Surrogate-model predictions for materials that may not exist (not calculations).

silver tantalate/BiGaO3 heterojunction (substrate: LSAT(001)) by an ML model of a dielectric-dependent hybrid with spin–orbit coupling (remark: this method failed a lab check) -> electron barrier from the first layer into the second 0.35 eV